Neural-network predictions for materials that may not exist:

According to ML-DFT-r2SCAN, lanthanum manganese rhodium phosphide (LaMnRhP2) (I-4m2) has a plasma frequency of 2.5 eV.
According to ML-DFT-r2SCAN, lanthanum zinc phosphide (LaZnP) (Ima2) has a plasma frequency of 1.3 eV.
According to ML-DFT-r2SCAN, lanthanum palladium antimonide (LaPdSb11) (C2/m) has a plasma frequency of 3.8 eV.
At the ML-DFT-r2SCAN level, MoBa2 (I4/mmm) shows a plasma frequency of 2.6 eV.
According to ML-DFT-r2SCAN, Sr2NiZn6Al (C2/c) has a plasma frequency of 3.3 eV.
At the ML-DFT-r2SCAN level, silver gallium silicide (Ag8GaSi2) (Immm) shows a plasma frequency of 5.5 eV.
According to ML-r²SCAN+rVV10, the Cd-Pb-Bi compound CdPb2Bi2 (I4/mmm) has a plasma frequency of 5.4 eV.
According to ML-DFT-r2SCAN, the La-Y-Mg-Ru compound La9Y3Mg2Ru4 (I-4m2) has a plasma frequency of 1.7 eV.
At the ML-DFT-r2SCAN level, the Zr-Sn-Bi compound Zr20SnBi11 (Amm2) shows a plasma frequency of 2.1 eV.
According to ML-DFT-r2SCAN, nickel platinum silicide (NiPt2Si6) (P-3m1) has a plasma frequency of 5.1 eV.
According to ML-DFT-r2SCAN, the Sr-Zn-Sn-Bi compound Sr2Zn4Sn3Bi (P-4m2) has a plasma frequency of 4.7 eV.
At the ML-DFT-r2SCAN level, YPd2Ir3 (P6/mmm) shows a plasma frequency of 5.0 eV.
According to ML-r²SCAN+rVV10, the La-Ga compound La2Ga3 (P-3m1) has a plasma frequency of 3.0 eV.
At the ML-DFT-r2SCAN level, the V-La-Au compound VLa2Au6 (P6/mmm) shows a plasma frequency of 3.0 eV.
At the ML-DFT-r2SCAN level, the Ta-V-Mn compound Ta2V3Mn (R-3m) shows a plasma frequency of 3.6 eV.
At the ML-DFT-r2SCAN level, the Co-Ni-Rh compound Co4Ni3Rh3 (Pmm2) shows a plasma frequency of 5.1 eV.
At the ML-DFT-r2SCAN level, Pt6Pd5In7NbCa3 (P-4m2) shows a plasma frequency of 3.1 eV.
At the ML-r²SCAN+rVV10 level, Th9Al13At5S5 (P-1) shows a plasma frequency of 1.8 eV.
According to ML-DFT-r2SCAN, calcium lanthanum titanium germanide (Ca2La4Ti3Ge6) (P4/mbm) has a plasma frequency of 1.2 eV.
According to ML-DFT-r2SCAN, zirconium tantalum nitride (ZrTa3N8) (P6/mmm) has a plasma frequency of 2.9 eV.
At the ML-DFT-r2SCAN level, Mg4Si2Ge (Imma) shows a plasma frequency of 3.7 eV.
According to ML-DFT-r2SCAN, PrAlMg (P-62m) has a plasma frequency of 1.5 eV.
At the ML-DFT-r2SCAN level, Ca2Ni3Ir3B4 (Cmmm) shows a plasma frequency of 3.3 eV.
At the ML-DFT-r2SCAN level, the Ag-Zn-Al compound AgZn5Al4 (C2/m) shows a plasma frequency of 7.9 eV.
At the ML-DFT-r2SCAN level, NbNi2PdPt (P21/m) shows a plasma frequency of 2.9 eV.
According to ML-DFT-r2SCAN, BaAl2PtPd (I4mm) has a plasma frequency of 4.8 eV.
At the ML-DFT-r2SCAN level, lanthanum iridium copper silicide (La2IrCuSi4) (Amm2) shows a plasma frequency of 3.9 eV.
At the ML-DFT-r2SCAN level, Pt16Zn4Mg9Hf3La8 (Amm2) shows a plasma frequency of 2.6 eV.
According to ML-DFT-r2SCAN, magnesium indium germanide (MgIn2Ge) (P4mm) has a plasma frequency of 8.0 eV.
According to ML-DFT-r2SCAN, Pt6In2C (P-3m1) has a plasma frequency of 3.8 eV.
According to ML-DFT-r2SCAN, HfTiN2 (P-6m2) has a plasma frequency of 1.9 eV.
At the ML-DFT-r2SCAN level, titanium gallium silicide (TiGaSi) (I4/mmm) shows a plasma frequency of 4.6 eV.